Values estimated by a neural network for possibly hypothetical materials (not first-principles results)

Calculations on the (110) surface of Pb2Ti4S9F2 (C2/m) (from the bulk band edges) with ML-HSE06 yield an ionization energy of 6.14 eV.
With ML-r²SCAN, we obtain for the Sr2AlNbO6(110) surface (No. 225) (from the bulk band edges) an ionization energy of 6.75 eV.
With ML-HSE06, we obtain for the Cd3SiAs6(100) surface (No. 34) (from the bulk band edges) an ionization energy of 5.13 eV.
Calculations on the Cu6P2Se5S3(001) surface (No. 6) (from the bulk band edges) with ML-r²SCAN+rVV10 yield an ionization energy of 4.92 eV.
With ML-HSE06, we obtain for the K3Ag(SO4)2(01-11) surface (No. 164) (from the bulk band edges) an ionization energy of 5.86 eV.
Calculations on the MgSnF6(10-11) surface (No. 148) (from the bulk band edges) with ML-r²SCAN yield an ionization energy of 11.29 eV.
With ML-r²SCAN+U, we obtain for the (010) surface of Na12Zn2NiO12 (P21) (from the bulk band edges) an ionization energy of 3.58 eV.
With ML-r²SCAN+rVV10, we obtain for the (101) surface of Rb5HfP3 (Pnma) (from the bulk band edges) an ionization energy of 2.23 eV.
Calculations on the (100) surface of Sn3N4 (P-43m) (from the bulk band edges) with ML-r²SCAN yield an ionization energy of 5.88 eV.
With ML-r²SCAN, we obtain for the BaB4O7(110) surface (No. 31) (from the bulk band edges) an ionization energy of 6.50 eV.
With ML-r²SCAN, we obtain for the (01-12) surface of Sr2BiIrO6 (R-3) (from the bulk band edges) an ionization energy of 3.34 eV.
With ML-HSE06, we obtain for the YNpTl4Te6(100) surface (No. 118) (from the bulk band edges) an ionization energy of 4.81 eV.
Calculations on the Bi3O4Cl(210) surface (No. 13) (from the bulk band edges) with ML-r²SCAN yield an ionization energy of 5.99 eV.
With ML-r²SCAN, we obtain for the ZnPd(CN)4(100) surface (No. 132) (from the bulk band edges) an ionization energy of 7.91 eV.
Calculations on the double perovskite Sr2YbSbO6(10-4) surface (from the bulk band edges) with ML-r²SCAN yield an ionization energy of 5.72 eV.
Calculations on the MgCd2Cu2S4(42-3) surface (No. 5) (from the bulk band edges) with ML-HSE06 yield an ionization energy of 5.92 eV.